| Formula | Theory | Remark | Effective gate work function φ_m,eff [eV] |
|---|---|---|---|
| W3Au/a-SiO2 | ML-r2SCAN | a learned potential made the glass; this method failed a lab check | 4.35 |
| Zn3Hf/a-Al2O3 | ML-r2SCAN | a learned potential made the glass; this method failed a lab check | 3.79 |
| AuPt/a-ZrO2, with 4.5 O/nm² at the interface | ML-r2SCAN | a learned potential made the glass; this method failed a lab check | 6.02 |
| Al3Au/a-HfSiO4 | ML-r2SCAN | a learned potential made the glass; this method failed a lab check | 3.91 |